Machine-learning estimates for possibly hypothetical materials (not simulated directly):

Crystal; Space group; Method; Remark; Result
Ta2IrSi2; P4/mbm; ML-r²SCAN; probably metallic, and in good metals electrons carry most of the heat; minimum lattice thermal conductivity 1.1 W/(m K)
V2Mg8Ge; C2/m; ML-r²SCAN; -; resistivity times mean free path 31 ×10⁻¹⁶ Ω m²
LaSrPt2Ag; I-4m2; ML-r²SCAN; -; interband ε2 (2 eV) 12
Na5Nb2Tl9Se6O24; R3; ML-HSE06; -; electronic polarisability 71 Å³ per formula unit